Estimates for ideal, clean interfaces

estimated r2SCAN+rVV10 gives Fm-3m NaBr(110) on Pnma Sr3GeO(100) an ideal work of separation of 0.53 J m-2.
estimated r2SCAN+rVV10 predicts that CoAl(110) [Pm-3m] on Cs2Se3(110) [Cmc2_1] (remark: this method failed a lab check: work of separation) has an ideal work of separation of 0.99 J m-2.
estimated r2SCAN+rVV10 predicts that C2/m NbSb2(10-1) on P-3m1 Tm2O2S(0001) (remark: this method failed a lab check: work of separation) has an ideal work of separation of 0.67 J m-2.
estimated r2SCAN+rVV10 predicts that ScAl3N4(010) [Cm] [wurtzite (11-20)] on K2Te(111) [Fm-3m] has an ideal work of separation of 0.5 J m-2.
estimated r2SCAN+rVV10 gives F-43m BeS(111)A on Fd-3m C(111) an ideal work of separation of 3.29 J m-2.
estimated r2SCAN+rVV10 predicts that the interface between CuPd(110) and δ-MoN-structured MoN(10−11) (remark: this method has passed no lab check, and failed one on pairs that react) has an ideal work of separation of 3.17 J m-2.
estimated r2SCAN+rVV10 gives P63/mmc LiO(11-20) on F-43m BP(110) an ideal work of separation of 1.62 J m-2.
estimated r2SCAN+rVV10 predicts that YSi2(001) [I4_1/amd] on BiOBr(001) [P4/nmm] (remark: this method failed a lab check: work of separation) has an ideal work of separation of 0.45 J m-2.
estimated r2SCAN+rVV10 predicts that W2B(001) [I4/mcm] on NiSb(10-10) [P6_3/mmc] has an ideal work of separation of 2.99 J m-2.
estimated r2SCAN+rVV10 predicts that TiB(101) [Pnma] on SrS2(100) [I4/mcm] (remark: this method failed a lab check: work of separation) has an ideal work of separation of 3.9 J m-2.
estimated r2SCAN+rVV10 gives I-42d ZnGeAs2(100) on P4/nmm SmSF(001) an ideal work of separation of 0.75 J m-2.
estimated r2SCAN+rVV10 predicts that Bi(0001) [R-3m] on Ta(100) [Im-3m] has an ideal work of separation of 2.13 J m-2.
estimated r2SCAN+rVV10 gives I4/m Nb21S8(100) on P-3m1 PtSe2(0001) an ideal work of separation of 1.74 J m-2.
estimated r2SCAN+rVV10 predicts that the interface between Zr(0001) and thortveitite-structured Sc2Si2O7(110) (remark: this method failed a lab check: a work of adhesion's change between two substrates) has an ideal work of separation of 1.62 J m-2.
estimated r2SCAN+rVV10 predicts that In(101) [I4/mmm] on AgAlS2(103) [I-42d] (remark: this method failed a lab check: work of separation) has an ideal work of separation of 0.7 J m-2.
estimated r2SCAN+rVV10 gives Na3Sb(10-10) [P6_3/mmc] on YScO3(110) [Pnma] an ideal work of separation of 1.1 J m-2.